Learned estimates of DFT results for known or invented materials

compound, method, remark, conduction band offset (In₀.₃₁₂₅Ga₀.₆₈₇₅P relative to Al₀.₁₂₅Ga₀.₈₇₅As) [eV]
"junction between Ga₀.₈₇₅Al₀.₁₂₅As and Ga₀.₆₈₇₅In₀.₃₁₂₅P, (001) orientation, at the in-plane lattice constant of Si₀.₂₈₁₂₅Ge₀.₇₁₈₇₅", ML-HSE06 + spin-orbit coupling, this method failed a lab check, 0.16